## Ba5VN5 in Pbcm
ML-DFT (r2SCAN) results
distance to the next valence band: 0.00 eV

## In2SiAg2Ge2S10 in R3m
ML-r²SCAN+rVV10 results
distance to the next valence band: 0.01 eV

## orthorhombic C4H5Sn in No. 62
ML-r²SCAN+rVV10 results
distance to the next valence band: 0.00 eV

## rhombohedral ordered K0.25Rb0.75AsPdS4 in No. 146
ML-r²SCAN+rVV10 results
distance to the next valence band: 0.00 eV

## LaZnThN3 in P21/m
ML-DFT (r2SCAN) results
distance to the next valence band: 0.06 eV

## monoclinic C10H4Ca2O9 in No. 15
ML-r²SCAN+rVV10 results
distance to the next valence band: 0.00 eV

## B13H15IO4 in P1
ML-r²SCAN+rVV10 results
distance to the next valence band: 0.13 eV

## monoclinic C10H10Na2O8S2 in No. 14
ML-r²SCAN+rVV10 results
distance to the next valence band: 0.00 eV

## Cu2BeO2 in I41/acd
ML-DFT (r2SCAN) results
distance to the next valence band: 0.00 eV

## orthorhombic Ag8SnSe6 in No. 31
ML-r²SCAN+rVV10 results
distance to the next valence band: 0.01 eV

## trigonal AgNb(PO4)2 in No. 164
ML-DFT (r2SCAN) results
distance to the next valence band: 0.00 eV

## triclinic LiCaInO3 in No. 2
ML-DFT (r2SCAN) results
distance to the next valence band: 0.02 eV

## monoclinic Si12H16CdN2O8 in No. 15
ML-r²SCAN+rVV10 results
distance to the next valence band: 0.01 eV

## cubic Na2O in No. 225
ML-DFT (r2SCAN) results
distance to the next valence band: 0.00 eV

## trigonal TlAgGeF6 in No. 149
ML-DFT (r2SCAN) results
distance to the next valence band: 0.01 eV

## trigonal P19H20O4 in No. 162
ML-r²SCAN+rVV10 results
distance to the next valence band: 0.05 eV

## monoclinic Eu3YAg16F28 in No. 4
ML-DFT (r2SCAN) results
distance to the next valence band: 0.00 eV

## monoclinic Sr2Ag2Bi2S4O5 in No. 5
ML-r²SCAN+rVV10 results
distance to the next valence band: 0.26 eV

## triclinic C11H12BrN3O in No. 2
ML-r²SCAN+rVV10 results
distance to the next valence band: 0.03 eV

## PbAs2Po2S2 in R-3m
ML-r²SCAN+rVV10 results
distance to the next valence band: 0.69 eV

## BiHg2AgBr4 in P1
ML-r²SCAN+rVV10 results
distance to the next valence band: 0.67 eV

## Cs2RbCo(CN)6 in P21/c
ML-DFT (r2SCAN) results
distance to the next valence band: 0.00 eV

## cubic ZrSn2O6 in No. 215
ML-DFT (r2SCAN) results
distance to the next valence band: 0.00 eV

## triclinic C15H12Cl2N2 in No. 2
ML-r²SCAN+rVV10 results
distance to the next valence band: 0.03 eV